ML-r2SCAN+rVV10 gives the Ta5B6(010) (Cmmm)/RbCaF3(100) (Pm-3m) interface a shortest film–substrate distance of 2.1 Å.
ML-r2SCAN+rVV10 predicts that the BaCu2O2(001) (I41/amd)/Nb(100) (Im-3m) interface has a shortest film–substrate distance of 2.1 Å.